These calculated values have been blurred a little, so none is exact

{"compound": "ferroelectric orthorhombic hafnia", "system": "titanium on the hafnium site paired with aluminum on the hafnium site", "method": "approximate HSE06", "association energy (Al_Hf× + Ti_Hf× → (Al_Hf–Ti_Hf)×, positive means attraction) [eV]": 0.33}